Predictions of a model fitted to DFT for known or invented materials.

According to ML-DFT (PBEsol), InPb (space group P6/mmm) has a phonon-limited resistivity at 300 K of 20.1 μΩ cm.
At the ML model of the study of a defect (r2SCAN+rVV10, against HSE06's band edges) level, interstitial H in CsZnIn2As3 (space group P42/mmc) (remark: further charges may be stable) shows a defect's formation energy in mid-gap, under the growth that favours it of 1.28 eV.
At the ML-r2SCAN+rVV10 level, Cs2RbTlCl4 (space group P2/m) shows a formation energy of -2.01 eV/atom.
According to ML-r2SCAN+rVV10, BaSnS2 (space group P1) has a hole mass of 0.80 m_e.
At the ML-r2SCAN+rVV10 level, C4H2O3Cl2 (space group P-6m2) shows a formation energy of -0.58 eV/atom.
According to ML-r2SCAN+rVV10 with HSE06 band edges, the LaScO3 (100) (orthorhombic perovskite type)/CuZn (110) interface has an electron barrier of 2.46 eV.
At the ML model of a dielectric-dependent hybrid + SOC level, BaTiO3/Y0.5Bi0.5GaO3 on Ca0.5Pb0.5Zr0.5Ge0.5O3(001) (remark: this method failed a lab check) shows an electron barrier from the first layer into the second of 1.72 eV.
According to ML-r2SCAN+rVV10, HgBi (space group P6_3/mmc) has a plasma frequency of 7.62 eV.
According to ML-r2SCAN+rVV10 with HSE06 band edges, cubic HoAuSn (100) contacted by tetragonal In (101) (remark: this method failed a lab check; 4f levels left out) has an electron barrier of 0.03 eV.
According to ML-DFT (r2SCAN), a Ga2Sn2O7(001) slab (space group P2_1/c) has a surface energy of 1.01 J/m2.
According to ML-r2SCAN+rVV10, amorphous Zr80H20 at 2.646 g/cm³ (remark: a learned potential made the glass) has a Young's modulus of 100 GPa.
According to ML-r2SCAN with HSE06's shift, amorphous Al72Y28 oxide (remark: a learned potential made the glass; this method failed a lab check) has a predicted Tauc gap of 5.78 eV.
According to ML-r2SCAN+rVV10, SnBr2 (space group P21/c) has a mean electron effective mass of 0.62 m_e.
At the ML-r2SCAN+rVV10 with HSE06 band edges level, the orthorhombic PbZrO3 (001)/cubic RbCaF3 (100) heterointerface shows a valence offset (film less substrate) of 3.72 eV.
At the ML-r2SCAN+rVV10 level, tetragonal Mo2N (001)/tetragonal TaAs (001) (remark: this method failed a lab check) shows a work of separation of 4.36 J/m².
According to an ML model of a learned potential, amorphous In10Ge5Te85 has a density of 5.75 g/cm³.